| formula | symmetry | system | theory | energy required to interchange two atoms on nearby lattice sites [eV] |
|---|---|---|---|---|
| InV3 | Pm-3n | In and V on each other's sites, charge: 0 | ML-DFT-r2SCAN | 1.11 |
| Al3Ca | Pm-3m | Al and Ca on each other's sites, charge: 0 | ML-DFT-r2SCAN | 2.07 |
| V5GeB2 | I4/mcm | B and Ge on each other's sites, charge: 0 | ML-DFT-r2SCAN | 2.29 |
| Sr2CoSi2As2Pd | Pnma | Pd and As on each other's sites, charge: 0 | ML-DFT-r2SCAN | 1.15 |
| Cu2Tl6Al3LaSi3 | Pnma | Tl and Si on each other's sites, charge: 0 | ML-DFT-r2SCAN | 0.88 |
| Ga3Pt2 | P63/mmc | Pt and Ga on each other's sites, charge: 0 | ML-DFT-r2SCAN | 1.70 |
| Al8Co16Mn7Tb | Fm-3m | Tb and Co on each other's sites, charge: 0 | ML-DFT-r2SCAN | 3.18 |
| SnTi4Hf | P6/mmm | Sn and Ti on each other's sites, charge: 0 | ML-DFT-r2SCAN | 1.46 |
| Al3In6Ga9Au2 | P-3m1 | Ga and Al on each other's sites, charge: 0 | ML-DFT-r2SCAN | -0.06 |
| RhTa8 | P63/mmc | Rh and Ta on each other's sites, charge: 0 | ML-DFT-r2SCAN | 0.73 |
| ZnGa2Se4 | Fd-3m | Ga and Zn on each other's sites, charge: 0 | ML-DFT-r2SCAN | 0.36 |
| W9Sc7Lu3C18 | P4122 | W and Sc on each other's sites, charge: 0 | ML-DFT-r2SCAN | 1.85 |
| Mg2SeS | Pna21 | Se and S on each other's sites, charge: 0 | ML-r2SCAN+rVV10 | 0.16 |
| Cr5Gd11O24 | C2 | Gd and Cr on each other's sites, charge: 0 | ML-DFT-r2SCAN | 2.61 |
| Ta3IrO9 | P63 | Ir and Ta on each other's sites, charge: 0 | ML-DFT-r2SCAN | 0.38 |
| IrCoNb | P63/mmc | Ir and Nb on each other's sites, charge: 0 | ML-DFT-r2SCAN | 2.02 |
| Fe2Ge | F-43m | Ge and Fe on each other's sites, charge: 0 | ML-DFT-r2SCAN | 1.49 |
| CoH7NiN9 | C2/c | Co and N on each other's sites, charge: 0 | ML-r2SCAN+rVV10 | 3.42 |
| In2Rh3Te2 | R3 | In and Rh on each other's sites, charge: 0 | ML-DFT-r2SCAN | 2.41 |
| C35H38O5 | P1 | H and C on each other's sites, charge: 0 | ML-DFT-r2SCAN | 0.33 |
| ScAu2LuS4 | Pmc21 | Lu and Au on each other's sites, charge: 0 | ML-DFT-r2SCAN | 2.32 |
| Rb2CN2 | C2/m | Rb and N on each other's sites, charge: 0 | ML-DFT-r2SCAN | 4.97 |
| ThGeTe | I4/mmm | Te and Th on each other's sites, charge: 0 | ML-DFT-r2SCAN | 5.25 |
| FeNa2F5 | C2/c | Fe and Na on each other's sites, charge: 0 | ML-r2SCAN+U | 1.56 |